Machine-learning estimates, not calculations

* garnet Y₃Al₅O₁₂ (Ia3̄d), interstitial gallium diffusion, singly negative: estimated HSE06 migration barrier 0.67 eV